Estimated by a model fitted to DFT

When a La_Hf substitution next to Lu on the Hf site in polar orthorhombic HfO2 is calculated with surrogate HSE06, the binding energy for all-neutral constituents is 0.73 eV.
When an interstitial Mn atom directly beside a single Sb atom replacing Si in silicon is calculated with ML-predicted HSE06, the charge-neutral pair binding energy is 0.2 eV.
We ran surrogate HSE06 on a single B atom replacing C directly beside Be at a site normally held by C in 4H-SiC and found that its binding energy with pair and constituents neutral is 1.21 eV.
When S occupying one O site immediately neighbouring the Sn_Zn substitutional defect in wurtzite ZnO is calculated with ML-predicted HSE06, the energy lowering upon pairing, S_O(0) + Sn_Zn(+1) → S_O–Sn_Zn(+1) is -0.08 eV.
We ran surrogate HSE06 on C replacing an O atom next to Cl in place of one O atom in bixbyite In2O3 and found that its association energy for C_O(+4) + Cl_O(+1) → C_O–Cl_O(+5) is -1.08 eV.
We ran ML-estimated HSE06 on one Cu atom in an interstitial position immediately neighbouring interstitial Ga in wurtzite GaN and found that its binding energy (positive if they attract) (Cu_i(+1) + Ga_i(+1) → Cu_i–Ga_i(+2)) is 0.75 eV.
We ran ML-estimated HSE06 on Be on La's site next to Na on La's site in hexagonal La2O3 (P-3m1) and found that its fixed-charge binding energy for Be_La(+1) + Na_La(0) → Be_La–Na_La(+1) is 1.02 eV.
We ran ML-HSE06 on a vacancy of Ga next to a vacancy of In in InGaZnO4 (P2/m) (an ordered alloy) and found that its fixed-charge binding energy (q = -6) is -2.15 eV.